Surrogate-model predictions

germanium monosulfide (100)/beryllium aluminate (100) interface by ML-estimated r²SCAN+rVV10 -> work of separation 1.17 J/m²
tungsten carbide (10-11)/Bi2In4S9(001) interface by ML-estimated r²SCAN+rVV10 (remark: this method failed a lab check: work of separation) -> work of separation 2.58 J/m²
cadmium(0001)/osmium diphosphide (010) interface by ML-estimated r²SCAN+rVV10 (remark: this method failed a lab check: work of separation) -> work of separation 1.25 J/m²
titanium(10-11)/Ti6O(0001) interface by ML-estimated r²SCAN+rVV10 -> work of separation 4.51 J/m²
thallium(0001) on niobium pentoxide (100) by ML-estimated r²SCAN+rVV10 (remark: this method failed a lab check: a work of adhesion's change between two substrates) -> work of separation 0.55 J/m²
Pnnm FeAs2(001) on R-3m B6P(0001) by ML-estimated r²SCAN+rVV10 -> work of separation 3.29 J/m²
scandium antimonide (100)/ScPdSb(100) interface by ML-estimated r²SCAN+rVV10 (remark: this method failed a lab check: work of separation) -> work of separation 1.29 J/m²
ThGe(100)/lead chlorofluoride (001) interface by ML-estimated r²SCAN+rVV10 (remark: this method failed a lab check: work of separation) -> work of separation 0.91 J/m²
titanium carbide (100)/LaCu2(10-11) interface by ML-estimated r²SCAN+rVV10 -> work of separation 2.18 J/m²
silver(111)/Zr5Te4(110) interface by ML-estimated r²SCAN+rVV10 -> work of separation 1.21 J/m²
monoclinic molybdenum dioxide (10-1)/Ti5Te4(100) interface by ML-estimated r²SCAN+rVV10 -> work of separation 1.66 J/m²
barium cerate (001)/lanthanum yttrium oxide (001) interface by ML-estimated r²SCAN+rVV10 -> work of separation 2.44 J/m²
Mo3Ga(110)/Pt2Te3(0001) interface by ML-estimated r²SCAN+rVV10 -> work of separation 2.39 J/m²
platinum ditelluride (0001)/RbSmS2(11-20) interface by ML-estimated r²SCAN+rVV10 (remark: this method failed a lab check: work of separation) -> work of separation 0.39 J/m²
Pmmn Cu3Sn(100) on I4/mcm Hf2Ge(112) by ML-estimated r²SCAN+rVV10 -> work of separation 2.88 J/m²
I4/mmm In(101) on P4/mmm CoPt(100) by ML-estimated r²SCAN+rVV10 -> work of separation 2.98 J/m²
Sc3InN(110)/trigonal germanium dioxide (10-10) interface by ML-estimated r²SCAN+rVV10 (remark: this method failed a lab check: work of separation) -> work of separation 3.98 J/m²
calcium(111) on Pb-terminated lead titanate (100) by ML-estimated r²SCAN+rVV10 (remark: this method failed a lab check: a work of adhesion's change between two substrates) -> work of separation 0.97 J/m²
scandium(III) telluride (001)/antimony selenide (100) interface by ML-estimated r²SCAN+rVV10 -> work of separation 0.37 J/m²
Ni3Sn4(100)/Ru2Si(001) interface by ML-estimated r²SCAN+rVV10 -> work of separation 3.52 J/m²
dimolybdenum carbide (010)/lead metaantimonate (10-11) interface by ML-estimated r²SCAN+rVV10 (remark: this method failed a lab check: work of separation) -> work of separation 2.98 J/m²
rhombohedral molybdenum disulfide (0001)/GST124(0001) interface by ML-estimated r²SCAN+rVV10 -> work of separation 0.27 J/m²
lithium antimonide (100)/ScPdSb(110) interface by ML-estimated r²SCAN+rVV10 -> work of separation 1.21 J/m²
Nb3Si2(100)/CaAgAs(10-10) interface by ML-estimated r²SCAN+rVV10 (remark: this method failed a lab check: work of separation) -> work of separation 2.31 J/m²